Rough figures, taken from calculations and perturbed at random

1. 4H-SiC, P–Cl defect pair (PSi–ClC): approximate HSE complex binding energy for Cl_C (q = -1) + P_Si (q = +1) -> (Cl_C–P_Si) (q = 0) (positive = bound) 1.81 eV